| formula | symmetry | theory | result |
|---|---|---|---|
| ZnLi2Ge | F-43m | ML-HSE06 | electronic permittivity 20 |
| Y4La4CoAl7O24 | I41/a | ML-HSE06 | electronic permittivity 3.9 |
| Ca2Li2SiTe | P21/c | ML-r2SCAN | electronic permittivity 10 |
| Y3AgO6H2 | R-3m | ML-r2SCAN | electronic permittivity 3.9 |
| AlBiTe3 | Pnma | ML-HSE06 | electronic permittivity 10 |
| Be2BCr3S8 | R-3m | ML-HSE06 | electronic permittivity 7.6 |
| Na2Y2Ti3O10 | I4/mmm | ML-HSE06 | electronic permittivity 4.2 |
| Fe6Hf3B2O18 | Cmcm | ML-r2SCAN | electronic permittivity 5.3 |
| Ga3In3Cd3Se8S4 | I-4 | ML-r2SCAN | electronic permittivity by r2SCAN 6.3 |
| AuSeO3 | P-1 | ML-r2SCAN | electronic permittivity 4.9 |
| SnLaCoSiO6 | Pc | ML-HSE06, on the structure from r²SCAN+U | electronic permittivity 4.2 |
| ScBeTlS3 | Cmcm | ML-r2SCAN | electronic permittivity by r2SCAN 6.5 |